Task: estimate the ML-r2SCAN+rVV10 result for triclinic BiRhRuO6 (P1).
Answer: ΔHf -1.12 eV atom⁻¹